Estimated by a model fitted to DFT

With surrogate r²SCAN+rVV10, we obtain for CuAl2(211) deposited on CoSb3(110) (remark: this method failed a lab check: work of separation) a work of separation per unit area of 2 J/m².
Calculations on tetragonal MoO2(100) deposited on NbSb2(10-1) with surrogate r²SCAN+rVV10 yield a work of separation per unit area of 0.6 J/m².
With surrogate r²SCAN+rVV10, we obtain for BaSnO3(100) deposited on Al4C3(0001) a work of separation per unit area of 1.8 J/m².
Calculations on BiCuS2(001) deposited on Ag2ZnSiS4(010) with surrogate r²SCAN+rVV10 yield a work of separation per unit area of 0.7 J/m².
With surrogate r²SCAN+rVV10, we obtain for Nb4O5(100) deposited on Mo5Si3(110) a work of separation per unit area of 3.7 J/m².
Calculations on R-3m Bi4Se3(0001) on F-43m InP(111)A with surrogate r²SCAN+rVV10 (remark: this method failed a lab check: work of separation) yield a work of separation per unit area of 0.5 J/m².
Calculations on NdZn(111) deposited on TaB2(10-11) with surrogate r²SCAN+rVV10 yield a work of separation per unit area of 2.6 J/m².
Calculations on KO(010) deposited on Pr2O2Te(101) with surrogate r²SCAN+rVV10 yield a work of separation per unit area of 0.9 J/m².